Estimates, from a fitted model

Columns: ML-estimated melting point [K]; ML-estimated incompressibility [GPa]; ML-estimated Debye θ [K]; ML-estimated tensile modulus [GPa]
CsGeO₃ is 1044 30.3 220 37
Na₅Tl₂ is 569 15.7 155 16
LiBr0.29Cl0.71 is 835 32.0 346 48
FeRuO₃ is 1603 227 509 210
Tl₆TeI₄ is 727 16.9 97.4 21
La₂PdGe₁₂ is 979 81 291 100
Nd₂Ge₂O₇ is 1739 133 435 150
MoBr₄O is 444 12.9 135 20
Cd₂Al is 650 60 216 56
Pr₃MgBi₅ is 1399 59 167 61
BiP is 775 43.8 184 59
ClBr is 219 7.5 128 12
B₃Pd₂ is 1563 220 435 210
BeSb is 1165 71 361 130
HfTi₂ is 1864 103 286 120
Er₂₆Fe₈In₉ (P4/mbm) is 1232 66 214 80
CaZn₁.₈₄Co₀.₁₆N₂ is 1642 119 482 180
Co3C28 (P1) is 1657 148 810 260
Rb₂Ba is 466 3.52 67.3 3.5
Rb₂Ge₂S₅ is 834 15.9 183 23
CaTeH₈N₄ (P2₁) is 579 19.7 299 30
Pm₂S₃ (Im-3m) is 2047 85 308 100
NiRh₂C is 1522 252 368 220
CaMgZn₄ is 954 57 334 90